Machine-learning estimates, not calculations

Crystal  Functional  Remark  Result
TaRu(111)/NaScO₂(101̄4) interface  surrogate r2SCAN+rVV10  this method failed a lab check: work of separation  work of separation per unit area 1.4 J/m^2
CuAl2-type ditantalum silicide (101)/Cu₃Au(111) interface  surrogate r2SCAN+rVV10  this method has passed no lab check, and failed one on pairs that react  interface separation energy 3.54 J/m^2
titanium aluminide (101)/titanium(III) oxide (0001) interface  surrogate r2SCAN+rVV10  -  work of separation per unit area 2.34 J/m^2
germanium(110)/rubidium hexachloroplatinate (110) interface  surrogate r2SCAN+rVV10  -  work of separation per unit area 0.57 J/m^2